According to ML-r2SCAN+rVV10, ScPSe₄ in bilayer form (remark: this method failed a lab check) has an ideal work of separation of 0.249 J/m².
At the ML-HSE06 + spin-orbit coupling level, a HgₓCd₁₋ₓS (x = 0.5)/In₀.₃₁₂₅Al₀.₆₈₇₅As₀.₇₅P₀.₂₅ heterostructure, coherently strained to (110)-oriented Ge (remark: this method failed a lab check) shows a hole barrier from Hg₀.₅Cd₀.₅S into In₀.₃₁₂₅Al₀.₆₈₇₅As₀.₇₅P₀.₂₅ of -0.53 eV.